| formula | space group | case | method | remark | result |
|---|---|---|---|---|---|
| vanadium disilicide/AlGaN<sub>2</sub> (10-10) interface | - | - | ML-r2SCAN with HSE06 band edges | this method failed a lab check | electron Schottky barrier 1.43 eV |
| Pt3Sn(111) on La-ended La2SiO5(010) (X1 oxyorthosilicate structure) | - | - | ML-r2SCAN+rVV10 | this method failed a lab check | W<sub>sep</sub> 0.98 J/m2 |
| Pb(001) on SrHfO3(001) (orthorhombic perovskite structure) | - | - | ML-r2SCAN+rVV10 with HSE06 band edges | - | electron Schottky barrier 2.09 eV |
| ZrCa<sub>2</sub>O<sub>4</sub> | No. 55 | Ca vacancy diffusion, ion charge: 2, path: the easiest | ML-r2SCAN on a learned potential's paths | - | diffusion barrier 0.80 eV |
| Ti<sub>3</sub>RhTe<sub>6</sub> | No. 148 | - | ML-DFT-r2SCAN | - | unscreened plasma frequency 2.07 eV |
| ZnCsF<sub>6</sub> | No. 148 | - | ML-DFT-HSE06 | - | high-frequency dielectric constant 2.85 |
| VRu<sub>2</sub>Ge | No. 123 | - | ML-DFT-r2SCAN | - | estimated band gap E<sub>g</sub> 0.00 eV |
| rhodium trifluoride (10-14) [R-3c] on a bismuth vanadate (010) [C2/c] substrate | - | - | ML-r2SCAN+rVV10 with HSE06 band edges | - | valence band offset ΔE<sub>v</sub> (positive if lower in BiVO<sub>4</sub>) 0.23 eV |